chalcopyrite copper aluminum telluride, Ir on the Cu site, under the most favorable growth conditions for the defect by ML-r2SCAN+rVV10 with HSE06 band edges (remark: further charges may be stable) → defect formation enthalpy with the Fermi energy at midgap 2.40 eV
Cs<sub>3</sub>Zn<sub>3</sub>Ga<sub>3</sub>As<sub>4</sub>P<sub>2</sub> (P3, trigonal) by ML-r2SCAN+rVV10 (remark: without LO-TO splitting) → top zone-centre optical mode 321 cm⁻¹